Estimates for ideal, clean interfaces

crystal & functional & remark & work of separation [J/m²] \\
\hline
monoclinic Al$_{2}$O$_{3}$(100) covered by LaRh(010) & surrogate r2SCAN+rVV10 & this method failed a lab check: work of separation & 0.65 \\
δ-NbN(100) covered by NbAs$_{2}$(20$\bar{1}$) & surrogate r2SCAN+rVV10 & - & 1.7 \\
PbSe(100) covered by BP(100) & surrogate r2SCAN+rVV10 & - & 1.94 \\
Be(0001)–TaN-terminated ε-Fe2N-structured Ta$_{2}$N(11$\bar{2}$1) interface & surrogate r2SCAN+rVV10 & this method has passed no lab check, and failed one on pairs that react & 3.67 \\